At the ML-r2SCAN meta-GGA level, rhombohedral BaRh2Si in R-3m shows a mean sound speed of 2.5 km/s.